ML estimates for materials that may not exist (not first-principles results):

[ML-r2SCAN+rVV10] barium zincate (0001) [P3121] on Ni3Sn4(20-1) [C2/m] (remark: this method failed a lab check): interfacial work of separation = 1.60 J m-2
[an ML model of a dielectric-dependent hybrid+SOC] junction between BiAlO3 and LaGa0.5Sc0.5O3 on KTa0.25Nb0.75O3(001) (remark: this method failed a lab check): band offset VBM(first layer) − VBM(second layer) = 0.63 eV